| crystal | functional | remark | unrelaxed work of adhesion [J m-2] |
|---|---|---|---|
| MgSi on top of Al2O3, with 7 interfacial O atoms per nm² | ML-r2SCAN | a learned potential made the glass | 2.90 |